Output of a DFT surrogate for real and hypothetical materials

1. InGeTe3 in P-31m: ML-r2SCAN+rVV10 (remark: without LO-TO splitting) highest zone-center phonon frequency 283 cm-1
2. Au2GeF8 in C2/m: ML-r2SCAN+rVV10 and HSE06 electronic permittivity 3.11
3. P63/mmc C(0001) on F-43m AlSb(110): ML-r2SCAN+rVV10 (remark: this method failed a lab check) work of separation 0.20 J/m²
4. Ti-B-O-N glass (cation ratio Ti:B = 97:3, N/(N+O) = 0.23): ML-r2SCAN with HSE06's shift (remark: a learned potential made the glass; this method failed a lab check) estimated Tauc gap 3.24 eV
5. (1 1 0)-oriented thortveitite-type In2Si2O7 surface: ML-r2SCAN meta-GGA ionization energy 7.65 eV
6. SrDy3P4 in P21/m: ML-r2SCAN meta-GGA shear modulus 44.7 GPa
7. Na5Co2Te4Br in I4mm, for T = 300 K: ML-r2SCAN meta-GGA isotopically pure lattice thermal conductivity 0.87 W/(m K)
8. NpTe2 in Cm: ML-optB86b-vdW formation energy -0.67 eV/atom
9. Ca2Ti5Ag2Sb4Pd3 in P-4m2: ML-DFT (PBEsol) shear modulus 37.8 GPa
10. (1 1 0)-oriented Ca2La2O5 surface in Cmcm: ML-r2SCAN meta-GGA ionization energy 4.45 eV
11. (12-32)-oriented ordered ZnIn0.5Al0.5 surface in R-3m: ML-r2SCAN meta-GGA surface energy 0.62 J/m2
12. Pd4Ga3Ge in P4/mmm: ML-r2SCAN, quasi-harmonic to first order mean linear thermal expansion at 300 K by r2SCAN 17.4 10⁻⁶/K
13. (1 1 0)-oriented In2SeS2 surface in I41md, from the bulk band edges: ML-r2SCAN+rVV10 ionization energy 6.09 eV
14. Mo3Lu on top of zirconia: ML-r2SCAN meta-GGA (remark: a learned potential made the glass) unrelaxed work of separation 3.66 J/m²
15. Ba2AcPuO6 in P21/c: ML-HSE06 hybrid DFT estimated band gap 3.32 eV
16. (1 0 1)-oriented NaSc3O5 surface in Pnma: ML-r2SCAN meta-GGA ionization energy 5.20 eV